# Estimates from a network trained on simulations for materials that may not exist

With ML-r²SCAN, we obtain for Ca$_{2}$Zn$_{2}$As$_{2}$O (space group No. 12) (temperature: 300 K) an anharmonic phonon linewidth as a percentage of phonon frequency (weighted by heat capacity) of 3.13.